{"compound": "NiInHfSe4", "space_group": "I-4", "system": "interstitial H", "method": "an ML model of the study of a defect (r²SCAN, against HSE06's band edges)", "remark": "further charges may be stable", "mid-gap defect formation energy in the most favourable chemical-potential limit [eV]": 1.23}